Formula, Space group, System, Theory, Remark, Result
monoclinic ordered Mg₀.₂₅Zn₀.₃₇₅Cd₀.₃₇₅Te₀.₂₅S₀.₇₅, "Cm, No. 8", -, ML-HSE06, -, clamped-ion dielectric permittivity ε(∞) 5.36
"non-crystalline strontium-silver-tellurium-sulfur (30 at.% Sr, 10 at.% Ag, 36 at.% Te and 24 at.% S)", -, -, ML-r2SCAN+rVV10, a learned potential made the glass, formation energy E_f -0.94 eV atom⁻¹
monolayer ZrNCl on Re(0001), -, -, ML-r2SCAN+rVV10 with HSE06 band edges, this method failed a lab check, n-SBH 0.08 eV
D019 Ni₃Al (20-21), -, -, ML-r2SCAN, -, work function φ 4.71 eV
monoclinic C₁₁H₁₄ClAs₃O, "P2₁, No. 4", -, ML-r2SCAN+rVV10, -, hole effective mass 7.1 m_0
tetragonal BaBeCu₂Se₄, "I-42m, No. 121", -, ML-HSEsol, without LO-TO splitting, highest-frequency Γ mode without LO–TO splitting 463 cm^-1
triclinic C₈H₂₀N₆NiS₂, "P-1, No. 2", -, ML-HSE06, -, predicted E_gap 3.65 eV
cubic W (tungsten), "P4₁32, No. 213", "V_W× center, W-rich", ML-r2SCAN, -, formation energy 3.70 eV
orthorhombic Sn₂NiO₅, "Pmn2₁, No. 31", -, ML-r2SCAN+U, -, hole effective mass 6.0 m_0
orthorhombic Tc₂Fe₃Zn₃Mn₅Sc₂, "Pnma, No. 62", -, ML-r2SCAN+rVV10, -, B0 111 GPa
orthorhombic Yb₇Ga₇Cu₇P₂W, "Pmm2, No. 25", -, ML-PBEsol, -, electron-phonon resistivity at 300 K 42.0 micro-ohm cm
tetragonal BiZn₂Zr₅, "I4/mcm, No. 140", -, ML-r2SCAN, -, plasma frequency 2.14 eV
tetragonal MgCa₃Se₄, "P4/mmm, No. 123", -, ML-r2SCAN, -, heat of formation -2.07 eV atom⁻¹
Pm-3m SrTl(111) on F-43m GaSb(110), -, -, ML-r2SCAN+rVV10, this method failed a lab check, work of separation 1.19 J/m^2
tetragonal GaInZn₂Ca (001), "I-4m2, No. 119", -, ML-r2SCAN, -, work function φ 3.21 eV
orthorhombic CuScB₄ (121), "Pbam, No. 55", -, ML-r2SCAN, -, work function φ 4.42 eV